To the reader: each result here is what a machine-learned model estimates the named functional would give, not a calculation or measurement. Some random noise has been added.

Method: ML-HSE06; property: binding energy for neutral pair from neutral constituents (> 0 is attractive); structure: Ga on Cu's site next to interstitial Mo in Cu2O (Pn-3m); value: 1.8 eV.
Result for the C–Cu complex (C_N–Cu_i) in c-BN, ML-HSE06 level, pairing energy for neutral pair from neutral constituents (energy released on pairing): 4.72 eV.
Density functional theory with ML-HSE06 puts the binding energy (neutral defects, positive = bound) for Pd replacing B adjacent to Co replacing B (Pd_B–Co_B) in hexagonal boron nitride at 1.05 eV.
Result for a Ga–Te defect pair (GaZr–TeO) in baddeleyite (zirconia), ML-HSE06 level, complex binding energy (positive = bound) for neutral pair from neutral constituents: 2.59 eV.
The ML-HSE06 value of the complex binding energy (positive means attraction) for neutral defects for interstitial Mo next to interstitial Ta in ZrSiO4 (I41/amd) is 1.47 eV.
Estimated association energy (isolated defects minus complex) for neutral pair from neutral constituents for a C–S defect pair (C_{Se}–S_{Se}) in zinc(II) selenide (ML-HSE06): 0.2 eV.
ML-HSE06 puts the pairing energy for neutral defects (> 0 is attractive) for a vacancy on the O sublattice paired with a S-for-O substitution in cubic Y₂O₃ at 1.2 eV.
Checked the ML-HSE06 pairing energy for neutral pair from neutral constituents (isolated defects minus complex) for a sodium substitutional on zinc adjacent to a lithium substitutional on zinc in B4 ZnO and got 0.61 eV.
Evaluating the binding energy of the complex for neutral pair from neutral constituents (energy cost of separating the pair) for a defect pair of a Fe interstitial defect and a Ru interstitial defect in wurtzite zinc(II) oxide (#186) with ML-HSE06 gives about 1.9 eV.
The ML-HSE06 result for the complex binding energy (neutral defects, positive means attraction) of Ge on Si's site next to interstitial F in 3C-SiC (F-43m) is 1.3 eV.
As for Bi on O's site next to F on O's site in Si2N2O (Cmc21), the complex binding energy (neutral pair from neutral constituents, > 0 is attractive) with ML-HSE06 comes out at about 3.03 eV.
Estimated binding energy E_b for neutral pair from neutral constituents (positive = bound) for the platinum-hafnium pair (Ptᵢ–Hfᵢ) in zinc-blende GaP (F4̄3m) (ML-HSE06): about 1.4 eV.
In the ML-HSE06 description of the Va$_{Si}$-W$_{Si}$ complex in hafnon (hafnium orthosilicate), the E$_b$ (> 0 is attractive) for neutral pair from neutral constituents is 2.7 eV.
At the ML-HSE06 level, the binding energy of the complex (energy released on pairing) for neutral pair from neutral constituents for F on O's site next to interstitial Cu in rutile GeO2 (P42/mnm) is about -0.19 eV.
Estimated binding energy (positive if they attract) (between neutral defects) for an Au-on-Zn substitution paired with an O interstitial in cubic zinc telluride (ML-HSE06): 0.9 eV.
